Estimates, from a fitted model

# ML-estimated band gap [eV]; ML-estimated volume per atom V₀ [Å³]; ML-estimated enthalpy of formation [eV/atom]; ML-estimated θ_D [kelvin]
MgP2Se4 = 1.98 24 -0.52 200
Pb$_{0.99}$Ba$_{0.01}$S = 0.43 26 -0.52 190
Y2SnTe5 = 0.30 30 -1.09 200
HfTe$_{0.45}$S$_{1.55}$ = 1.10 24 -1.61 210
Ga$_2$Cu$_{0.98}$Rb$_{0.02}$S$_{3.5}$ = 2.36 20 -0.84 320
BaF$_3$K = 10.03 20 -3.67 280
BiFe$_2$O$_6$Rh = 1.51 11.7 -1.41 390
BaTe0.6Se0.4 = 3.15 40 -2.16 180
N$_3$Ni$_2$P = 2.11 9.4 -0.30 650
K$_2$Pd$_{0.8}$Pt$_{0.2}$C$_2$ = 2.27 24 -0.06 230
Hg$_{0.96}$In$_{0.04}$TeF = 1.64 24 -0.95 150
GaAs0.8Bi0.2 = 0.50 24 -0.31 290
K4Pb3B6O17 = 2.81 13.5 -2.08 330
BiNb$_4$O$_{13}$Sc = 3.13 12.6 -2.77 430
BaFe$_2$O$_4$Pb [P4/mmm] = 1.67 15.5 -1.79 300
Hg3Te1.9Se0.1Cl2 = 2.56 29 -0.51 120
AlHO$_5$SiZn = 6.51 9.7 -2.64 620
Si$_{0.94}$Sn$_{0.06}$ = 0.93 21 -0.02 550
EuCuS2 = 1.66 20 -1.48 270
Na4Ge(PTe3)4 = 1.15 31 -0.35 140
La0.76Y0.24H3 = 2.09 11.0 -0.61 420
Rb$_{1.2}$Cs$_{0.8}$O = 1.98 28 -1.20 140
Gd$_{0.9985}$Ce$_{0.0015}$AlO$_3$ = 7.12 10.4 -3.71 600
Nb$_2$O$_7$Pt$_2$ = 1.58 11.7 -1.89 400
YMgBiO = 0.83 21 -1.96 270
Fe$_{1.03}$Te$_{0.5}$S$_{0.5}$ [P4/nmm] = 0.68 19.2 -0.34 220
InAs$_{0.97}$P$_{0.03}$ = 0.42 28 -0.30 250
BiLa$_3$O$_6$ = 3.20 17.4 -3.08 310
Ti$_{0.3}$Ge$_{0.7}$O$_2$ = 3.46 10.4 -2.33 690
InSb0.97Y0.03 = 0.27 34 -0.16 200
ZrSiTe$_{3.8}$S$_{0.2}$ = 0.77 29 -0.66 180
I$_{11}$Cu$_{1.4}$Cr$_{0.6}$O$_{30}$ = 2.32 15.0 -0.47 240